Machine-learning estimates, not calculations

ML-predicted hybrid DFT (HSE06) predicts that Mo on Hf's site next to S on O's site in monoclinic HfO2 (space group P21/c) (remark: shallow levels aren't counted) has a (2-/3-) thermodynamic transition level above the valence band edge of 5.37 eV.